Rough figures, taken from calculations and perturbed at random

Task: estimate the approximate HSE06 result for the nearest-neighbour pair of the Al_Si substitutional defect and Al on the Si sublattice in 3C-SiC (space group F-43m).
Answer: 0/-1 level relative to the VBM 0.02 eV

Q: What does approximate r2SCAN give for Ni in interstitial configuration in charge state 0 in θ-Al2O3?
A: The migration energy (along [0 1 0]) is 0.62 eV.

Q: What does approximate HSE06 give for a single Ge atom replacing Si and one Ge atom in place of a host Si atom on neighbouring sites in α-quartz SiO2?
A: The charge-neutral pair binding energy is -0.37 eV.

Task: estimate the approximate HSE06 result for Si at a Ga site beside Hf on the In site in crystalline InGaZnO4, with Ga and Zn ordered in rows.
Answer: neutral-state association energy -0.02 eV

Q: What does approximate HSE06 give for the In_Ga-Li_i complex in wurtzite GaN?
A: The binding energy (positive if they attract) (In_Ga(0) + Li_i(+1) → In_Ga–Li_i(+1)) is 0.08 eV.

Q: What does approximate HSE06 give for Sc on Hf's site next to Ta on Hf's site in monoclinic HfO2 (space group P21/c)?
A: The E_C − ε(+1/0) is 5.29 eV.

Q: What does approximate HSE06 give for a vacant O site in zircon, ZrSiO4?
A: The E_C − ε(+2/0) is 2.73 eV.

Q: What does approximate HSE06 give for the Se_P-H_i complex in cubic InP (space group F-43m)?
A: The binding energy associated with Se_P(+1) + H_i(+1) → Se_P–H_i(+2) is -0.85 eV.

Task: estimate the approximate r2SCAN result for interstitial Ar diffusion in GaP (space group F-43m) (zinc-blende, charge 0).
Answer: migration barrier (in all three dimensions) 0.3 eV

Task: estimate the approximate HSE06 result for Fe on Ga's site next to Mg on Ga's site in beta-Ga2O3 (space group C2/m).
Answer: ε(+1/0) − E_V 0.19 eV

Q: What does approximate HSE06 give for a Ge vacancy in rutile GeO2 (remark: the host may rearrange around v_Ge(-1); v_Ge can rearrange into a lower defect)?
A: The CBM-referenced depth of ε(-1/-2) is 1.98 eV.

Q: What does approximate HSE06 give for one N atom in place of a host Se atom with H at an interstitial site as its nearest neighbour in bulk 2H-WSe2?
A: The neutral-state association energy is 3.01 eV.

Q: What does approximate r2SCAN give for H_i carrying total charge +1 in fluorite CaF2?
A: The migration enthalpy (in all three dimensions) is 0.93 eV.

Task: estimate the approximate HSE06 result for a V_Te vacancy next to an extra, interstitial H atom in zinc-blende CdTe.
Answer: transition level above valence band (+1/-1) 0.97 eV

Q: What does approximate HSE06 give for Hf on Si's site next to Si on N's site in β-Si3N4 (space group P63/m) (remark: Hf_Si–Si_N(+4) may not be converged; Hf_Si–Si_N(+3) may not be converged)?
A: The +4/+3 level, VBM-referenced is 0.25 eV.

Q: What does approximate HSE06 give for N on C's site next to interstitial C in diamond (C)?
A: The binding energy at E_F = the valence band's top is 1.47 eV.